Machine-learning estimates, not calculations

{"formula": "Fm-3m Al(111) on Pm-3m YMg(100)", "xc": "estimated r2SCAN+rVV10", "W_sep [J/m²]": 2.4}
{"formula": "Fm-3m PtIn2(110) on Pm-3m YAg(110)", "xc": "estimated r2SCAN+rVV10", "W_sep [J/m²]": 2.4}
{"formula": "cubic NbC(100) on a tetragonal NbTe4(111) substrate", "xc": "estimated r2SCAN+rVV10", "W_sep [J/m²]": 0.7}
{"formula": "I4/mmm Gd2BiO2(001) on Fm-3m ScAs(100)", "xc": "estimated r2SCAN+rVV10", "W_sep [J/m²]": 1.7}
{"formula": "CsCl-type YbPd(110) on a tetragonal TiSb2(110) substrate", "xc": "estimated r2SCAN+rVV10", "W_sep [J/m²]": 2.1}
{"formula": "face-centered cubic Pd(111) on a CsCl-type ErMg(111) substrate", "xc": "estimated r2SCAN+rVV10", "W_sep [J/m²]": 4.4}
{"formula": "Pb(111) on V-ended VB2(0001) (aluminium diboride structure)", "xc": "estimated r2SCAN+rVV10", "remark": "this method has passed no lab check, and failed one on pairs that react", "W_sep [J/m²]": 2.8}
{"formula": "hexagonal MgB2(0001) on a hexagonal Hf5Al3N(0001) substrate", "xc": "estimated r2SCAN+rVV10", "W_sep [J/m²]": 5.8}